Provenance: each value below was estimated by a machine-learned model emulating the named method, and none was calculated or measured. Some random noise has been added.

At the ML-estimated r2SCAN level, the work of separation for the CuZn(110)/K2NiF4-type Sr2TiO4(001) boundary decorated with O impurities at 5.5e14 cm⁻² (remark: not checked against measurements) is 0.6 J/m².
Evaluating the stepwise interstitial binding energy for one Cu atom in an interstitial position held at a monovacancy with four Mg substituted in its first shell in Ge (Fd-3m) (remark: all defects neutral) with ML-estimated HSE06 gives 2.0 eV.
This section concerns the first-neighbour pair formed by the Ag_i defect and one Sr atom in place of a host Si atom in silicon, whose defect binding energy (pair and separate parts all uncharged, positive means bound) in ML-estimated HSE06 is 3.04 eV.
Method: ML-estimated HSE06; property: neutral complex binding energy; structure: a defect pair in monolayer MoS2 with a single Cl adatom next to F substituting for S; value: about 1.6 eV.
The ML-estimated r2SCAN data give the dopant segregation energy (best interface site relative to the semiconductor interior, negative if the interface is preferred) for Ga on a host lattice site sitting between the PdCu3 (relaxed from COD 5910109) film and the Si(110) surface (remark: an idealized interface) as -1.0 eV.
We report the ML-estimated HSE06 pair binding energy (energy of the isolated neutral defects minus that of the neutral pair) for substitutional Mg paired with Cu at an interstitial site at nearest-neighbour distance in Si (Fd-3m) as about 1.8 eV.
Using ML-estimated r2SCAN, we find that the solute segregation energy (energy with the dopant at its preferred interface site less that with it in the semiconductor) for Y3Si5 on SiGe(001) with the P-on-Si substitution at the interface (remark: an idealized interface) is -1.0 eV.
Q: What is the ML-estimated HSE06 neutral-pair binding energy for the nearest-neighbour configuration of the Zr interstitial and Li on a host lattice site in germanium? A: about 2.5 eV.
The short answer is that the ML-estimated HSE06 binding energy (separated minus paired, all defects neutral) for the Ru_i defect and one Pd atom in place of a host Ge atom side by side in Ge (Fd-3m) is 1.20 eV.
For Pt substituting for Ga in the first coordination shell of an interstitial Co atom in GaAs, the binding energy (neutral pair relative to its separate neutral parts, positive if bound) at the ML-estimated HSE06 level of theory is 1.2 eV.
For reference, the ML-estimated r2SCAN interfacial segregation energy for the Mn interstitial at the Hf5Ge3 (Mn5Si3 type)/Si(111) interface (remark: an idealized interface) is -3.5 eV.
What does ML-estimated r2SCAN give for the interfacial segregation energy (energy at the preferred interface site, taking the semiconductor interior as zero) of one Mn atom in an interstitial position at the SiGe(001) face beneath a layer of Cr3Ge (A15) (remark: an idealized interface)? about -2.86 eV.
